Formula	Symmetry	Theory	Magnetization [T]
monoclinic PbU2S5	P2_1/c, #14	ML-r²SCAN	0.236
tetragonal Cr2PtIr9	P4/mmm, #123	ML-r²SCAN	0.098